Estimated by a model fitted to DFT

[surrogate HSE06] ZrSiO4 (space group I4_1/amd, #141), interstitial Sn (Sn_{i}) diffusion, zircon-type, neutral charge state: migration barrier = 0.39 eV
[ML-predicted HSE06] C (space group Fd-3m, #227), interstitial Co (Co_{i}) diffusion, diamond-cubic, 2+ charge state: migration barrier = 1.13 eV
[surrogate r²SCAN] SnO (space group P4/nmm), Co migration by the interstitial mechanism, tetragonal, charge +3: migration barrier = 1.06 eV
[ML-predicted r²SCAN] GaAs (space group F-43m, #216), vacancy-assisted diffusion of substitutional Te on As sites, zinc-blende, 4+ charge state: migration barrier = 2.25 eV
[ML-predicted HSE06] SiC (space group F-43m, #216), vacancy-assisted diffusion of substitutional In on Si sites, 3C, 1+ charge state: migration barrier = 7.33 eV
[ML-predicted r²SCAN] Ge (space group Fd-3m, #227), vacancy-assisted diffusion of substitutional Ba on Ge sites, diamond-cubic, 2+ charge state: migration barrier = 2.47 eV
[surrogate r²SCAN] GaP (space group F-43m, #216), vacancy-assisted diffusion of substitutional Re on Ga sites, zinc-blende, 1+ charge state: migration barrier = 2.5 eV
[ML-estimated HSE06] Si3N4 (space group P63/m), Hf migration by the interstitial mechanism, β-phase, charge +1: migration barrier = 0.99 eV
[ML-predicted r²SCAN] Si (space group Fd-3m, #227), vacancy-assisted diffusion of substitutional Mn on Si sites, diamond-cubic, 2- charge state: migration barrier = 1.5 eV
[ML-estimated r²SCAN] Y2O3 (space group Ia-3, #206), interstitial B (B_{i}) diffusion, bixbyite, 1+ charge state: migration barrier = 1.55 eV
[estimated r²SCAN] ZnSe (space group F-43m, #216), vacancy-assisted diffusion of substitutional As on Se sites, zinc-blende, 3+ charge state: migration barrier = 1.52 eV
[ML-estimated r²SCAN] InP (space group F-43m, #216), interstitial Au (Au_{i}) diffusion, zinc-blende, 1+ charge state: migration barrier = 0.65 eV
[surrogate r²SCAN] LiTaO3 (space group R3c, #161), interstitial Ga (Ga_{i}) diffusion, rhombohedral, 3+ charge state: migration barrier = 1.82 eV
[ML-estimated r²SCAN] ZnTe (space group F-43m, #216), interstitial Sb (Sb_{i}) diffusion, zinc-blende, 3+ charge state: migration barrier = 1.22 eV
[estimated r²SCAN] Al2O3 (space group R-3c, #167), interstitial As (As_{i}) diffusion, corundum, 1+ charge state: migration barrier = 2.02 eV
[ML-estimated HSE06] BN (space group F-43m, #216), interstitial Re (Re_{i}) diffusion, zinc-blende, 2+ charge state: migration barrier = 2.22 eV